Machine-learning estimates, not calculations

{"compound": "MnTe(10-12) [P6_3/mmc]/RuGa2(001) [Fddd] junction", "method": "ML-r2SCAN+rVV10", "interface separation energy [J/m²]": 1.4}
{"compound": "HfZrO4(001) [P2_1] [ferroelectric hafnia (100)]/PbF2(111) [Fm-3m] junction", "method": "ML-r2SCAN+rVV10", "interface separation energy [J/m²]": 1.56}
{"compound": "BaO(100) [Fm-3m]/Sc2Si2O7(110) [C2/m] junction", "method": "ML-r2SCAN+rVV10", "interface separation energy [J/m²]": 0.98}
{"compound": "ZrGe(010) [Pnma]/YAlO3(001) [Pnma] junction", "method": "ML-r2SCAN+rVV10", "remark": "this method failed a lab check: work of separation", "interface separation energy [J/m²]": 2.13}
{"compound": "Re(0001) on ZrO2(111) (baddeleyite structure)", "method": "ML-r2SCAN+rVV10", "remark": "this method failed a lab check: a work of adhesion's change between two substrates", "work of interfacial separation per unit area [J/m²]": 1.61}
{"compound": "P-3m1 Ag2F(01-11) on C2/m NbAs2(001)", "method": "ML-r2SCAN+rVV10", "interface separation energy [J/m²]": 2.37}
{"compound": "Sr(10-10) [P6_3/mmc]/Nb3B2(111) [P4/mbm] junction", "method": "ML-r2SCAN+rVV10", "interface separation energy [J/m²]": 2.25}
{"compound": "YRh2(100) [Fd-3m]/MnAs(10-10) [P6_3/mmc] junction", "method": "ML-r2SCAN+rVV10", "interface separation energy [J/m²]": 2.67}
{"compound": "YZn(100) [Pm-3m]/SiO2(101) [P4_12_12] junction", "method": "ML-r2SCAN+rVV10", "remark": "this method failed a lab check: work of separation", "interface separation energy [J/m²]": 3.03}
{"compound": "Pm(0001) [P6_3/mmc]/BP(111)A [F-43m] junction", "method": "ML-r2SCAN+rVV10", "remark": "this method failed a lab check: work of separation", "interface separation energy [J/m²]": 3.36}
{"compound": "TiC(100) [Fm-3m]/PdAs2(100) [Pa-3] junction", "method": "ML-r2SCAN+rVV10", "interface separation energy [J/m²]": 1.61}
{"compound": "Fm-3m Co2FeAl(110) on Pbam Bi2Al4O9(010)", "method": "ML-r2SCAN+rVV10", "remark": "this method failed a lab check: work of separation", "interface separation energy [J/m²]": 0.5}
{"compound": "Pnma Ni2Ge(001) on Cmcm TiSi2(021)", "method": "ML-r2SCAN+rVV10", "interface separation energy [J/m²]": 3.82}
{"compound": "Fm-3m Al(111) on Fm-3m PbS(110)", "method": "ML-r2SCAN+rVV10", "remark": "this method failed a lab check: work of separation", "interface separation energy [J/m²]": 0.88}
{"compound": "GaP(111)B [F-43m]/ZnS(111)A [F-43m] junction", "method": "ML-r2SCAN+rVV10", "interface separation energy [J/m²]": 2.26}
{"compound": "PtSi(101) [Pnma]/CuAu(110) [P4/mmm] junction", "method": "ML-r2SCAN+rVV10", "interface separation energy [J/m²]": 2.77}